Estimates, from a fitted model

# ML-estimated bandgap [electronvolts]; ML-estimated Debye temperature θ_D [K]; ML-estimated melting temperature [K]; ML-estimated average atomic volume [Å³]; ML-estimated Young's modulus [GPa]
Sn0.72Ca0.28S (space group Fm-3m), 1.1 264 1231 24.2 69
Sr3Sn2Cu6Se13, 1.3 215 1052 24.3 49.7
Ba3Sb4S9, 2.0 203 1074 27.6 38.6
Ge1.86Cu0.4Ag0.6S4, 2.0 257 919 21.4 47.3
Mn0.2Sr0.8CdGeSe4, 2.2 199 1116 27.0 45.3
Cd2.8Mn1.2As2Br3, 1.9 164 904 26.9 36.1
Sr2Hf3ZrS3F14, 4.1 294 1276 16.03 78
SrAg1.94Tl0.06SnSe4, 1.3 165 1103 26.6 37.1
Gd4InSbS9, 2.1 263 1478 22.6 74
rhombohedral Li4ZnAs2 (space group R-3m), 1.5 364 1250 17.70 64
GaAgGe7Te16, 0.48 171 765 31.0 35.5
Pb0.94Sn0.06Se0.97Te0.03, 0.16 173 1281 28.8 66
Ca2ZnP2, 1.8 401 1596 22.4 93
Li2CdGeSe4, 2.2 227 1047 24.3 39.3
Rb6Ti3Ga5Ag7S20, 1.8 220 1046 24.3 41.7
Ba0.96Sr0.04Sm2PdO5, 2.5 366 2239 14.52 164
WS1.71Se0.29, 2.0 257 1623 18.22 102
MnGeO2, 2.6 381 1295 13.93 87
orthorhombic LiFeSbO4 (space group Pnma), 2.3 495 1508 10.94 147
Li2TiMoO6, 3.2 521 1278 10.26 140
CsNdSnO4, 4.1 360 1815 16.52 126
AgPS2 (space group C2/c), 2.5 198 826 20.5 33.6
Bi2O6ScTi, 3.2 339 1560 13.09 124
FeC5O4F3, 4.0 240 469 15.48 17.6